* BaGaO(TbO3) in Ccc2, interstitial O: ML-HSE (remark: further charges may be stable; 4f levels left out) transition level ε(1+/0) measured from the VBM 0.88 eV
* SrBi2O6 in P-31m, #162, O vacancy: ML-r2SCAN with HSE06 band edges (remark: further charges may be stable) transition level ε(1+/0) measured from the VBM 2.12 eV
* InSc3O6 in P-1, #2, native In interstitial: ML-HSE (remark: further charges may be stable) transition level ε(1+/0) measured from the VBM 4.45 eV
* ordered Hf0.25Ti0.75O2 in P-1, #2, Fe-for-Hf substitution: ML-r2SCAN with HSE06 band edges (remark: further charges may be stable) transition level ε(1+/0) measured from the VBM 1.02 eV
* Cd3BeTe4 in I-42m, #121, Al-for-Be substitution: ML-r2SCAN+rVV10 with HSE06 band edges (remark: further charges may be stable) transition level ε(1+/0) measured from the VBM 2.08 eV
* YTaO4 in C2/c, #15, native O interstitial: ML-r2SCAN with HSE06 band edges (remark: further charges may be stable) transition level ε(1+/0) measured from the VBM 0.88 eV
* Al4(P2S6)3 in C2, S vacancy: ML-DD-RSH-CAM (remark: further charges may be stable) transition level ε(1+/0) measured from the VBM 0.60 eV
* Tb2Se3 in Pnma, #62, native Tb interstitial: ML-r2SCAN with HSE06 band edges (remark: further charges may be stable; 4f levels left out) transition level ε(1+/0) measured from the VBM 1.01 eV